Machine-learning estimates, not calculations

Calculations on the L12 HfIr$_3$(111)/hexagonal Ti$_3$Se$_4$(10-10) interface with ML-r2SCAN+rVV10 yield a W$_{sep}$ of 2.46 J m⁻². With ML-r2SCAN+rVV10, we obtain for the α-Ta(100)/trirutile Bi$_2$MgO$_6$(100) interface (remark: this method failed a lab check: work of separation) a W$_{sep}$ of 6.18 J m⁻². Calculations on the cubic Sc$_3$InN(100)/tetragonal SmSF(001) interface with ML-r2SCAN+rVV10 (remark: this method failed a lab check: work of separation) yield a W$_{sep}$ of 1.91 J m⁻². With ML-r2SCAN+rVV10, we obtain for CoAl(110) on W-ended W2B(001) (CuAl2 structure) (remark: this method has passed no lab check, and failed one on pairs that react) a W$_{sep}$ of 5.12 J m⁻².